1L-SnS on a TiN(100) electrode was studied in ML-r²SCAN+rVV10, where its energy per unit area to separate the interface into unrelaxed slabs equals 0.74 J/m².

1L-MoS₂ on a Bi(0001) electrode was studied in ML-r²SCAN+rVV10, where its energy per unit area to separate the interface into unrelaxed slabs equals 0.30 J/m².

Within ML-r²SCAN+rVV10, 1L-MoSSe (Se side down) on a HfTe₂ electrode is found to have an energy per unit area to separate the interface into unrelaxed slabs of 0.26 J/m².

Within ML-r²SCAN+rVV10, monolayer arsenene on CoSi2(110) is found to have an energy per unit area to separate the interface into unrelaxed slabs of 1.34 J/m².

1L-BiOBr on a Ru(11-20) electrode was studied in ML-r²SCAN+rVV10, where its energy per unit area to separate the interface into unrelaxed slabs equals 0.82 J/m².

1L-WSSe (Se side down) on a Ni(100) electrode was studied in ML-r²SCAN+rVV10, where its energy per unit area to separate the interface into unrelaxed slabs equals 1.26 J/m².

Within ML-r²SCAN+rVV10, 1L-BiOCl on a Pd(110) electrode is found to have an energy per unit area to separate the interface into unrelaxed slabs of 0.83 J/m².

Within ML-r²SCAN+rVV10, 1L-TiS₃ on a Ni(110) electrode is found to have an energy per unit area to separate the interface into unrelaxed slabs of 2.99 J/m².

1L-InSe on a NiTe₂ electrode was studied in ML-r²SCAN+rVV10, where its energy per unit area to separate the interface into unrelaxed slabs equals 0.27 J/m².

Within ML-r²SCAN+rVV10, monolayer BiOI on V(110) is found to have an energy per unit area to separate the interface into unrelaxed slabs of 1.01 J/m².

monolayer ZrS2 on HfN(100) was studied in ML-r²SCAN+rVV10, where its energy per unit area to separate the interface into unrelaxed slabs equals 2.18 J/m².

Within ML-r²SCAN+rVV10, 1L-MoTe₂ on a NbN(100) electrode is found to have an energy per unit area to separate the interface into unrelaxed slabs of 1.15 J/m².

monolayer PtSe2 on Zn(10-10) was studied in ML-r²SCAN+rVV10, where its energy per unit area to separate the interface into unrelaxed slabs equals 0.50 J/m².

Within ML-r²SCAN+rVV10, monolayer SnS on Al(100) is found to have an energy per unit area to separate the interface into unrelaxed slabs of 0.50 J/m².

1L-antimonene on a CoSi₂(110) electrode was studied in ML-r²SCAN+rVV10, where its energy per unit area to separate the interface into unrelaxed slabs equals 1.36 J/m².

1L-GaTe on a CoSi₂(110) electrode was studied in ML-r²SCAN+rVV10, where its energy per unit area to separate the interface into unrelaxed slabs equals 0.65 J/m².